Estimates, from a fitted model

Table. ML-estimated fundamental band gap [eV].
Ca₀.₉₂Mn₀.₀₈CO₃: 4.69
Ag₂Bi₄S₇: 0.75
Nd₂.₇Sm₀.₃WCl₃O₆: 3.52
Zn₃Ag₃SnAs₃Se₁₁: 1.41
NbBrO₂: 2.33
Zn₀.₃Cd₀.₇Ga₂O₄: 3.69
BiCuO(AsO₄): 2.36
Y₇Nd₀.₂₅Sc₀.₇₅O₁₂: 5.75
Sn₀.₁Ge₀.₉Bi₄Te₇ [No. 164]: 0.20
Re₀.₉N₀.₁O₃: 2.90
Mg₀.₈Sn₀.₂O: 3.85
Fe2.7Al0.3Sb2Br4O4: 2.31
Ba₂Sr₃Cu₂Se₂O₅: 1.75
Sr3As2(SiO4)3: 4.92
Sn0.9Ca0.1Se: 0.81
Sb0.29Bi0.71SeI: 1.35